Within ML-PBE0, Ac1 Mo2 O12 Y3 (#2) (remark: without LO-TO splitting) is found to have a highest zone-center phonon of 904 cm-1.
Within ML-DFT (r2SCAN), Sr4GdH11 (I4/mmm) is found to have a bulk modulus of 42.2 GPa.
Mg in Cu at 600 K was studied in ML-DFT (r2SCAN), where its free energy of segregation to grain boundaries equals -0.46 eV.
Within ML-DFT (r2SCAN), the (110) surface of CaCu4Ga8 (I4/mmm) is found to have a work function of 4.01 eV.
Within ML-r2SCAN with HSE06 band edges, Zn vacancy in ZnMoO4 (P21/c) (remark: further charges may be stable) is found to have a transition level above valence band (0/-1) of 1.36 eV.
Within ML-DFT (r2SCAN), Ag2Hf5Sn5 (C2/m) is found to have a resistivity at 300 K of 64 μΩ cm.
Within ML-DFT (r2SCAN), Pt1 Re2 Ti1 (#225) is found to have a bulk modulus of 298 GPa.
CdSe0.25Te0.75/Hg0.625Cd0.375Te on CdTe(001) was studied in ML-HSE06+SOC (remark: this method failed a lab check), where its hole barrier from the first layer into the second equals -0.36 eV.
P63/mmc Ti3Al(10-10) on I4/mmm NbAl3(101) was studied in ML-r2SCAN+rVV10 (remark: this method failed a lab check), where its work of separation equals 3.89 J/m².
Within ML-PBEsol+U, Ca3Hf2MgGeRhO12 (R32) (remark: without LO-TO splitting) is found to have a highest zone-center phonon of 751 cm-1.
Within ML-DFT (r2SCAN), the Al₂O₃/Ga₃Sr interface, interfacial oxygen 4.5 nm⁻² (remark: a learned potential made the glass; this method failed a lab check) is found to have an effective work function of 3.71 eV.
Within ML-r2SCAN+U, a La3 Mo1 O7(130) slab (#63) is found to have an ionization potential of 3.87 eV.
Co6 Ge5 (#12) was studied in ML-DFT (r2SCAN), where its predicted band gap equals 0.00 eV.
Within ML-r2SCAN+U+rVV10, an O2 Zr1(110) slab (#136) is found to have an ionization potential of 7.50 eV.
Within ML-r2SCAN+rVV10, bilayer CrPSe3 (remark: this method failed a lab check) is found to have a work of separation of 0.287 J/m².
tetragonal NbO₂ (101) covered by cubic NiAl (110) was studied in ML-r2SCAN+rVV10 (remark: this method failed a lab check), where its work of separation equals 1.41 J/m².
silicon zirconium oxynitride glass (Si₀.₇₂Zr₀.₂₈ON₀.₆₆₇) was studied in ML-r2SCAN+rVV10 (remark: a learned potential made the glass), where its density equals 3.51 g/cm³.
Within ML-DFT (r2SCAN), CdZn3In4Ti4N12 (P1) is found to have an electronic permittivity by r2SCAN of 7.05.
Within ML-DD-RSH-CAM, a radium antisite on the scandium site (Ra_Sc) in O10 Ra1 Sc2 Si3 (#99) (remark: further charges may be stable) is found to have a transition level above valence band (+1/0) of 1.42 eV.
Within ML-r2SCAN+rVV10, tetragonal AgIn₅Se₈ (001) covered by antiperovskite Ti₃InN (110) (remark: this method failed a lab check) is found to have a work of separation of 3.11 J/m².
Within ML-DFT (r2SCAN), a B32 Ho7 Nb7 Re1 Ti1(010) slab (#42) is found to have a work function of 3.66 eV.
Pt (001) in contact with TaN-terminated Ta₂N (112̄1) was studied in ML-r2SCAN+rVV10 (remark: this method failed a lab check), where its work of separation equals 5.19 J/m².
Within ML-DFT (r2SCAN), Ba2CaNi2 (P4/mbm) is found to have a bulk modulus of 24.8 GPa.
CrSiF6·4H2O (P21/c) was studied in ML-DFT (r2SCAN), where its bulk modulus equals 26.5 GPa.
a Fe1 N4 Sr3 Y1(112̄2) slab (#188) was studied in ML-DFT (r2SCAN), where its work function equals 2.33 eV.
Nb₀.₄₉Bi₀.₄₅Ti₀.₀₆O₂.₀₂ glass was studied in ML-r2SCAN with HSE06's shift (remark: a learned potential made the glass; this method failed a lab check), where its predicted Tauc gap equals 3.78 eV.
Ag1 As1 Bi4 Pd5 Sr2 (#38) was studied in ML-r2SCAN+rVV10, where its shear modulus equals 18.9 GPa.
Within ML-r2SCAN+rVV10 with HSE06 band edges, hexagonal Nd₂O₃ (0001) on TiO₂ (100) [P4₂/mnm] (remark: 4f levels left out) is found to have a valence offset (film less substrate) of 0.22 eV.
tetragonal SnO₂ (100) on NaCl-type GdN (100) was studied in ML-r2SCAN+rVV10 with HSE06 band edges (remark: 4f levels left out), where its valence offset (film less substrate) equals -3.15 eV.
Au1 In1 Mg1 S3 (#160) was studied in ML-HSEsol, where its static dielectric constant equals 8.0.
Within ML-r2SCAN with HSE06 band edges, a MoNi₄ contact on 4H-SiC (0001̄) (remark: this method failed a lab check) is found to have an electron barrier of 1.32 eV.
Within ML-r2SCAN+rVV10, Al4 Ba5 Mn4 Se20 Sr5 (#26) is found to have an electron effective mass of 0.82 m_e.